## α-In2Se3 monolayer (tetrahedral In down) on a Zn (10-10) electrode
ML-r2SCAN+rVV10 with HSE06 band edges results
remark: this method failed a lab check
Ec − EF at the interface: 0.24 eV

## ZrS3 monolayer on a Ti2CCl2 electrode
ML-r2SCAN+rVV10 with HSE06 band edges results
remark: this method failed a lab check
Ec − EF at the interface: 0.23 eV

## HfS2 monolayer on a Zn (10-10) electrode
ML-r2SCAN+rVV10 with HSE06 band edges results
remark: this method failed a lab check
Ec − EF at the interface: 0.29 eV

## ZrS3 monolayer on a TiN (100) electrode
ML-r2SCAN+rVV10 with HSE06 band edges results
remark: this method failed a lab check
Ec − EF at the interface: 0.15 eV

## HfS2 monolayer on a VN (100) electrode
ML-r2SCAN+rVV10 with HSE06 band edges results
remark: this method failed a lab check
Ec − EF at the interface: 0.26 eV

## Sb2Te3 monolayer on a Ta (110) electrode
ML-r2SCAN+rVV10 with HSE06 band edges results
remark: this method failed a lab check
Ec − EF at the interface: -0.10 eV

## SnO monolayer on a 1T-TaS2 electrode
ML-r2SCAN+rVV10 with HSE06 band edges results
remark: this method failed a lab check
Ec − EF at the interface: 2.81 eV

## GaTe monolayer on a TaN (100) electrode
ML-r2SCAN+rVV10 with HSE06 band edges results
remark: this method failed a lab check
Ec − EF at the interface: 0.47 eV

## SnS monolayer on a Ru (0001) electrode
ML-r2SCAN+rVV10 with HSE06 band edges results
remark: this method failed a lab check
Ec − EF at the interface: 0.82 eV

## monolayer arsenene on TaC(100)
ML-r2SCAN+rVV10 with HSE06 band edges results
remark: this method failed a lab check
Ec − EF at the interface: 0.29 eV

## ZrNCl monolayer on a RhTe2 electrode
ML-r2SCAN+rVV10 with HSE06 band edges results
remark: this method failed a lab check
Ec − EF at the interface: 0.50 eV

## monolayer PtSe2 on Cd(10-10)
ML-r2SCAN+rVV10 with HSE06 band edges results
remark: this method failed a lab check
Ec − EF at the interface: 0.68 eV